Within ML-DFT (r2SCAN), the cubic FeWMn2 (221) surface (Fm-3m) is found to have a vacuum work function of 4.1 eV.
the orthorhombic Y9Cr2Co2B6 (011) surface (Immm) was studied in ML-DFT (r2SCAN), where its vacuum work function equals 3.0 eV.